Estimated by a model fitted to DFT

Q: What does ML-r²SCAN+rVV10 give for R-3m PtCoO2(11-20) on P63/mmc Mg(0001)?
A: The work of separation is 2.76 J/m².

Task: estimate the ML-r²SCAN+rVV10 result for I4/mmm Pt2Si(112) on Fm-3m Pt(100).
Answer: work of separation 3.85 J/m²